Estimates for ideal, clean interfaces

{"formula": "cubic Li (100) on a cubic LuIr₂ (100) substrate", "xc": "ML-predicted r2SCAN+rVV10", "work per unit area to separate the interface into two free surfaces [J/m²]": 2.72}
{"formula": "Pm-3m Pd3Sn(111) on Im-3m Ta(111)", "xc": "ML-predicted r2SCAN+rVV10", "work per unit area to separate the interface into two free surfaces [J/m²]": 4.2}
{"formula": "hexagonal Ti₃Al (10-10) on an orthorhombic PtF₄ (110) substrate", "xc": "ML-predicted r2SCAN+rVV10", "remark": "this method failed a lab check: work of separation", "work per unit area to separate the interface into two free surfaces [J/m²]": 7.01}
{"formula": "R-3m RbLuSe2(0001) on F-43m InAs(111)A", "xc": "ML-predicted r2SCAN+rVV10", "work per unit area to separate the interface into two free surfaces [J/m²]": 0.26}
{"formula": "PbWO₄ (001) (scheelite type)/Ru (0001) interface", "xc": "ML-predicted r2SCAN+rVV10", "remark": "this method failed a lab check: a work of adhesion's change between two substrates", "reversible work per unit area to separate the interface into two free surfaces [J/m²]": 1.25}
{"formula": "cubic CoSi₂ (111) on a tetragonal BaTiO₃ (110) substrate", "xc": "ML-predicted r2SCAN+rVV10", "remark": "this method failed a lab check: work of separation", "work per unit area to separate the interface into two free surfaces [J/m²]": 1.36}
{"formula": "Pn-3m Cu2O(110) on Pm-3m RbGeI3(110)", "xc": "ML-predicted r2SCAN+rVV10", "work per unit area to separate the interface into two free surfaces [J/m²]": 0.67}
{"formula": "monoclinic Ta₆S (100) on a cubic HfB₁₂ (110) substrate", "xc": "ML-predicted r2SCAN+rVV10", "work per unit area to separate the interface into two free surfaces [J/m²]": 4.91}
{"formula": "cubic ScS (100) on a cubic BN (100) substrate", "xc": "ML-predicted r2SCAN+rVV10", "remark": "this method failed a lab check: work of separation", "work per unit area to separate the interface into two free surfaces [J/m²]": 2.54}
{"formula": "tetragonal W₅Si₃ (101) on a cubic NdCd (111) substrate", "xc": "ML-predicted r2SCAN+rVV10", "work per unit area to separate the interface into two free surfaces [J/m²]": 3.19}
{"formula": "Fd-3m LaMg2(100) on P3m1 CuScS2(11-20)", "xc": "ML-predicted r2SCAN+rVV10", "remark": "this method failed a lab check: work of separation", "work per unit area to separate the interface into two free surfaces [J/m²]": 1.82}
{"formula": "orthorhombic TaB (111) on a hexagonal Mg (0001) substrate", "xc": "ML-predicted r2SCAN+rVV10", "work per unit area to separate the interface into two free surfaces [J/m²]": 2.44}
{"formula": "hexagonal YGa₂ (10-11) on a tetragonal Ga₂AsP (100) [zincblende (110)] substrate", "xc": "ML-predicted r2SCAN+rVV10", "remark": "this method failed a lab check: work of separation", "work per unit area to separate the interface into two free surfaces [J/m²]": 1.47}
{"formula": "tetragonal TaNi₂ (001) on a tetragonal Pt₂Si (112) substrate", "xc": "ML-predicted r2SCAN+rVV10", "work per unit area to separate the interface into two free surfaces [J/m²]": 3.89}
{"formula": "tetragonal CrO₂ (100) on a cubic HoS (100) substrate", "xc": "ML-predicted r2SCAN+rVV10", "work per unit area to separate the interface into two free surfaces [J/m²]": 2.72}
{"formula": "P63/mmc Zr2InN(10-10) on Fm-3m Co(111)", "xc": "ML-predicted r2SCAN+rVV10", "work per unit area to separate the interface into two free surfaces [J/m²]": 2.24}
{"formula": "Pm-3m TiRu(111) on I4/mmm MoSi2(001)", "xc": "ML-predicted r2SCAN+rVV10", "work per unit area to separate the interface into two free surfaces [J/m²]": 4.9}
{"formula": "orthorhombic Pd₃S (001) on a tetragonal TiAl₃ (112) substrate", "xc": "ML-predicted r2SCAN+rVV10", "work per unit area to separate the interface into two free surfaces [J/m²]": 3.11}
{"formula": "Fm-3m Rh(111) on I41/amd Zr9S2(001)", "xc": "ML-predicted r2SCAN+rVV10", "work per unit area to separate the interface into two free surfaces [J/m²]": 5.15}
{"formula": "Fm-3m TbAs(100) on Fddd TiSi2(001)", "xc": "ML-predicted r2SCAN+rVV10", "work per unit area to separate the interface into two free surfaces [J/m²]": 1.56}
{"formula": "cubic Rh (110) on a tetragonal SrCu₂O₂ (101) substrate", "xc": "ML-predicted r2SCAN+rVV10", "remark": "this method failed a lab check: work of separation", "work per unit area to separate the interface into two free surfaces [J/m²]": 1.61}
{"formula": "tetragonal Pa (101) on a rhombohedral B₆As (0001) substrate", "xc": "ML-predicted r2SCAN+rVV10", "remark": "this method failed a lab check: work of separation", "work per unit area to separate the interface into two free surfaces [J/m²]": 4.14}
{"formula": "cubic ScPdSb (110) on a cubic ZnSe₂ (110) substrate", "xc": "ML-predicted r2SCAN+rVV10", "work per unit area to separate the interface into two free surfaces [J/m²]": 1.94}
{"formula": "tetragonal LaOF (100) on an orthorhombic YScO₃ (001) substrate", "xc": "ML-predicted r2SCAN+rVV10", "work per unit area to separate the interface into two free surfaces [J/m²]": 1.54}